{"compound": "Ta₂Pd₃S₈", "space_group": "No. 55", "method": "ML-r²SCAN+SOC", "spin-splitting parameter α of the valence band [eV Å]": 0.0000}
{"compound": "Ba2NbO3N", "space_group": "Immm", "method": "ML-r²SCAN+SOC", "spin-splitting parameter α of the valence band [eV Å]": 0.0000}
{"compound": "Hf(SeO₄)₂", "space_group": "No. 62", "method": "ML-r²SCAN+SOC", "spin-splitting parameter α of the valence band [eV Å]": 0.0000}
{"compound": "Tl₃YAc₂Te₆", "space_group": "No. 12", "method": "ML-r²SCAN+SOC", "spin-splitting parameter α of the valence band [eV Å]": 0.0000}
{"compound": "SrLi₂BrClF₂", "space_group": "No. 2", "method": "ML-r²SCAN+SOC", "spin-splitting parameter α of the valence band [eV Å]": 0.0000}
{"compound": "AcH2Cl", "space_group": "P21", "method": "ML-r²SCAN+SOC", "spin-splitting parameter α of the valence band [eV Å]": 0.1566}
{"compound": "Cs₂Sr₃Ti₄O₁₁F₂", "space_group": "No. 38", "method": "ML-r²SCAN+SOC", "spin-splitting parameter α of the valence band [eV Å]": 0.0663}
{"compound": "K₄B₁₀O₁₅(OH)₄", "space_group": "No. 15", "method": "ML-r²SCAN+SOC", "spin-splitting parameter α of the valence band [eV Å]": 0.0000}